Calculated results with some random noise added

Calculations on the $\mathrm{H_{i}}$–$\mathrm{H_{i}}$ center in zinc blende GaAs with approximate HSE06 yield an association energy ($\mathrm{H_{i}}$ (q = -1) + $\mathrm{H_{i}}$ (q = +1) -> ($\mathrm{H_{i}}$-$\mathrm{H_{i}}$) (q = 0), energy cost of separating the pair) of 2.31 eV. Calculations on the $\mathrm{C_{O}}$–$\mathrm{Nb_{Hf}}$ center in baddeleyite-type HfO$_{2}$ with approximate HSE06 yield an association energy (Fermi level at the conduction band minimum, energy cost of separating the pair) of -0.78 eV.